Estimates for ideal, clean interfaces

Nd$_2$O$_2$Se(0001) (P$\bar{3}$m1) with an YSe(100) (Fm$\bar{3}$m) overlayer by ML-estimated r2SCAN+rVV10 (remark: this method failed a lab check: work of separation) => work of separation 0.92 J m-2
In(001) (I4/mmm) with a W(100) (Im$\bar{3}$m) overlayer by ML-estimated r2SCAN+rVV10 => work of separation 3.58 J m-2
ThIr$_5$(11$\bar{2}$1) (P6/mmm) with a FeSn(10$\bar{1}$0) (P6/mmm) overlayer by ML-estimated r2SCAN+rVV10 => work of separation 3.8 J m-2
AuZn(111) (Pm$\bar{3}$m) with a SmRh(111) (Pm$\bar{3}$m) overlayer by ML-estimated r2SCAN+rVV10 => work of separation 3.01 J m-2
Cs$_2$SnCl$_6$(111) (Fm$\bar{3}$m) with a Sr$_2$NI(0001) (R$\bar{3}$m) overlayer by ML-estimated r2SCAN+rVV10 => work of separation 0.15 J m-2
HfSi$_2$(021) (Cmcm) with a PdGe(101) (Pnma) overlayer by ML-estimated r2SCAN+rVV10 => work of separation 2.42 J m-2
TaB(010) (Cmcm) with a PrH$_2$(111) (Fm$\bar{3}$m) overlayer by ML-estimated r2SCAN+rVV10 => work of separation 3.07 J m-2
Bi$_2$O$_2$Se(112) (I4/mmm) with a MoP(0001) (P$\bar{6}$m2) overlayer by ML-estimated r2SCAN+rVV10 (remark: this method failed a lab check: work of separation) => work of separation 2.72 J m-2
Fm-3m SrO(100) on P4/mbm RbAlF4(111) by ML-estimated r2SCAN+rVV10 => work of separation 0.63 J m-2
Ag(001)/S-terminated Ti$_2$SC(0001) (211 MAX structure) interface by ML-estimated r2SCAN+rVV10 (remark: this method has passed no lab check, and failed one on pairs that react) => work of separation 1.63 J m-2
Ho$_2$O$_2$Se(01$\bar{1}$1) (P$\bar{3}$m1) with a Cs$_2$PtC$_2$(10$\bar{1}$0) (P$\bar{3}$m1) overlayer by ML-estimated r2SCAN+rVV10 => work of separation 0.33 J m-2
TaN(10$\bar{1}$0) (P$\bar{6}$m2) with a ZrN(100) (Fm$\bar{3}$m) overlayer by ML-estimated r2SCAN+rVV10 => work of separation 2.2 J m-2
Ba$_2$PdF$_6$(100) (Cmce) with a CdS(100) (F$\bar{4}$3m) overlayer by ML-estimated r2SCAN+rVV10 => work of separation 0.72 J m-2
GeTe(100) (Fm$\bar{3}$m) with a TiGa$_3$(001) (I4/mmm) overlayer by ML-estimated r2SCAN+rVV10 (remark: this method failed a lab check: work of separation) => work of separation 1.59 J m-2
Ag$_3$Sn(021) (Pmmn) with an Ir$_4$Si$_5$(001) (P2$_1$/m) overlayer by ML-estimated r2SCAN+rVV10 => work of separation 2.07 J m-2
Fm-3m SrO(100) on P2/c InNbO4(110) by ML-estimated r2SCAN+rVV10 => work of separation 1.03 J m-2
Ir(001) on Ru-ended RuSi(111) (caesium chloride structure) by ML-estimated r2SCAN+rVV10 (remark: this method has passed no lab check, and failed one on pairs that react) => work of separation 4.42 J m-2
RbBr(100) (Fm$\bar{3}$m) with a Na(110) (Im$\bar{3}$m) overlayer by ML-estimated r2SCAN+rVV10 (remark: this method failed a lab check: work of separation) => work of separation 0.13 J m-2
Pb$_2$ZrTiO$_6$(100) (I4mm) [perovskite (110)] with a CoAl(110) (Pm$\bar{3}$m) overlayer by ML-estimated r2SCAN+rVV10 (remark: this method failed a lab check: work of separation) => work of separation 1.79 J m-2
Pt(001)/IrO$_2$(101) (rutile structure) interface by ML-estimated r2SCAN+rVV10 (remark: this method has passed no lab check, and failed one on pairs that react) => work of separation 2.58 J m-2
LaNbO$_4$(22$\bar{1}$) (C2/c) with an In(110) (I4/mmm) overlayer by ML-estimated r2SCAN+rVV10 (remark: this method failed a lab check: work of separation) => work of separation 0.66 J m-2
SrPd$_2$(111) (Fd$\bar{3}$m) with a TaSi$_2$(0001) (P6$_4$22) overlayer by ML-estimated r2SCAN+rVV10 => work of separation 2.5 J m-2
SrCuAs(10$\bar{1}$0) (P6$_3$/mmc) with a LiI(110) (Fm$\bar{3}$m) overlayer by ML-estimated r2SCAN+rVV10 => work of separation 0.57 J m-2
Ta$_2$GaC(0001) (P6$_3$/mmc) with a HoHg(111) (Pm$\bar{3}$m) overlayer by ML-estimated r2SCAN+rVV10 => work of separation 3.31 J m-2
Ag(001)/PdSi(011) (MnP structure) interface by ML-estimated r2SCAN+rVV10 (remark: this method has passed no lab check, and failed one on pairs that react) => work of separation 2.19 J m-2
NbPd$_3$(112) (I4/mmm) with a Hf(10$\bar{1}$0) (P6$_3$/mmc) overlayer by ML-estimated r2SCAN+rVV10 => work of separation 4.18 J m-2
SrSe(100) (Fm$\bar{3}$m) with an YCo$_5$(11$\bar{2}$1) (P6/mmm) overlayer by ML-estimated r2SCAN+rVV10 (remark: this method failed a lab check: work of separation) => work of separation 1.37 J m-2
TiAl(101)/Ca-terminated CaSnO$_3$(010) (orthorhombic perovskite structure) interface by ML-estimated r2SCAN+rVV10 (remark: this method failed a lab check: a work of adhesion's change between two substrates) => work of separation 1.54 J m-2
MnIr(112) (P4/mmm) with a Fe$_2$B(101) (I4/mcm) overlayer by ML-estimated r2SCAN+rVV10 => work of separation 4.12 J m-2
Hf$_2$Ge(211) (I4/mcm) with a Fe$_2$B(101) (I4/mcm) overlayer by ML-estimated r2SCAN+rVV10 => work of separation 3.67 J m-2
Im-3m V(100) on Pm-3m AuZn(100) by ML-estimated r2SCAN+rVV10 => work of separation 3.52 J m-2
SnSe(010) (Cmcm) with a TlBiTe$_2$(10$\bar{1}$4) (R$\bar{3}$m) overlayer by ML-estimated r2SCAN+rVV10 => work of separation 0.44 J m-2